Estimates from a network trained on simulations for known or invented materials.

Q: What does an ML model of a learned potential give for amorphous Ge16Hf12Se72?
A: The mass per unit volume is 4.38 g/cm³.